| compound | symmetry | theory | DOS at the Fermi level [per eV per atom] |
|---|---|---|---|
| Sr16Si3Pd3Au4 | Pmm2 | ML-r2SCAN | 0.518 |